# Properties predicted by machine learning for real and hypothetical materials (not simulated directly)

We ran ML-r2SCAN+rVV10 with HSE06 band edges on Zn (0001) [P6₃/mmc] on top of NaAlF₄ (010) [Cmcm] (remark: this method failed a lab check) and found that its electron barrier is 3.48 eV.
When Ta₂Si (101) [I4/mcm] on top of Mg₃NF₃ (100) [Pm3̄m] is calculated with ML-r2SCAN+rVV10 with HSE06 band edges (remark: this method failed a lab check), the electron barrier is 2.02 eV.
We ran ML-r2SCAN+rVV10 with HSE06 band edges on CuSe₂ (101) [Pnnm] on top of SrO (100) [Fm3̄m] (remark: this method failed a lab check) and found that its electron barrier is 3.93 eV.
When V₆Si₅ (010) [Ibam] on top of SiO₂ (101) [P4₁2₁2] is calculated with ML-r2SCAN+rVV10 with HSE06 band edges (remark: this method failed a lab check), the electron barrier is 2.91 eV.
We ran ML-r2SCAN+rVV10 with HSE06 band edges on Pm-3m BaNbO3(100) on I41/amd TiO2(112) (remark: this method failed a lab check) and found that its electron barrier is 0.17 eV.
When LiPb (011̄2) [R3̄m] on top of Ga₇Te₁₀ (011̄2) [R32] is calculated with ML-r2SCAN+rVV10 with HSE06 band edges (remark: this method failed a lab check), the electron barrier is 0.77 eV.
When Pd₂B (110) [Pnnm] on top of ScVO₄ (101) [I4₁/amd] is calculated with ML-r2SCAN+rVV10 with HSE06 band edges (remark: this method failed a lab check), the electron barrier is 0.66 eV.
When Pm-3n V3Sn(111) on F-43m BAs(111)A, fit 3 is calculated with ML-r2SCAN+rVV10 with HSE06 band edges (remark: this method failed a lab check), the electron barrier is 0.99 eV.
When Ta₄AlC₃ (0001) [P6₃/mmc] on top of Ba₃V₂O₈ (0001) [R3̄m] is calculated with ML-r2SCAN+rVV10 with HSE06 band edges (remark: this method failed a lab check), the electron barrier is 0.84 eV.
We ran ML-r2SCAN+rVV10 with HSE06 band edges on Pnma PtSi(101) on Fm-3m PbTe(100) (remark: this method failed a lab check) and found that its electron barrier is -0.16 eV.
We ran ML-r2SCAN+rVV10 with HSE06 band edges on SrAg₅ (101̄0) [P6/mmm] on top of BaMoO₄ (001) [I4₁/a] (remark: this method failed a lab check) and found that its electron barrier is 0.55 eV.
When Co (110) [Fm3̄m] on top of AlN (112̄0) [P6₃mc], lattice match 3 is calculated with ML-r2SCAN+rVV10 with HSE06 band edges (remark: this method failed a lab check), the electron barrier is 2.91 eV.
We ran ML-r2SCAN+rVV10 with HSE06 band edges on NbAu₂ (112̄0) [P6/mmm] on top of MgO (100) [Fm3̄m] (remark: this method failed a lab check) and found that its electron barrier is 3.12 eV.
We ran ML-r2SCAN+rVV10 with HSE06 band edges on IrO₂ (110) [P4₂/mnm] on top of NiO (100) [Fm3̄m] (remark: this method failed a lab check) and found that its electron barrier is 2.98 eV.
We ran ML-r2SCAN+rVV10 with HSE06 band edges on Ga (111) [Cmce] on top of La₂Hf₂O₇ (110) [Fd3̄m] (remark: this method failed a lab check) and found that its electron barrier is 1.94 eV.
We ran ML-r2SCAN+rVV10 with HSE06 band edges on Ta₂Te₃ (201̄) [C2/m] on top of BaZnF₄ (110) [Cmc2₁] (remark: this method failed a lab check) and found that its electron barrier is 3.69 eV.
When ScS (100) [Fm3̄m] on top of KBr (100) [Fm3̄m] is calculated with ML-r2SCAN+rVV10 with HSE06 band edges (remark: this method failed a lab check), the electron barrier is 0.81 eV.
When Au (100) [Fm3̄m] on top of LaRhO₃ (110) [Pnma] is calculated with ML-r2SCAN+rVV10 with HSE06 band edges (remark: this method failed a lab check), the electron barrier is 1.16 eV.
We ran ML-r2SCAN+rVV10 with HSE06 band edges on Pd₂Ge (101̄0) [P6̄2m] on top of InAs (111)A [F4̄3m] (remark: this method failed a lab check) and found that its electron barrier is -0.13 eV.
When Fm-3m Ag(110) on C2/m YSe2(100) is calculated with ML-r2SCAN+rVV10 with HSE06 band edges (remark: this method failed a lab check), the electron barrier is 0.49 eV.
When Mo₂N (001) [I4₁/amd] on top of InAs (110) [F4̄3m] is calculated with ML-r2SCAN+rVV10 with HSE06 band edges (remark: this method failed a lab check), the electron barrier is -0.31 eV.
We ran ML-r2SCAN+rVV10 with HSE06 band edges on Ag (110) [Fm3̄m] on top of RuSi (110) [P2₁3] (remark: this method failed a lab check) and found that its electron barrier is 0.48 eV.
When NiAl (111) [Pm3̄m] on top of HfS₃ (001) [P2₁/m] is calculated with ML-r2SCAN+rVV10 with HSE06 band edges (remark: this method failed a lab check), the electron barrier is 0.19 eV.
When RhTe (101̄0) [P6₃/mmc] on top of Al₅C₃N (0001) [P6₃/mmc] is calculated with ML-r2SCAN+rVV10 with HSE06 band edges (remark: this method failed a lab check), the electron barrier is 1.67 eV.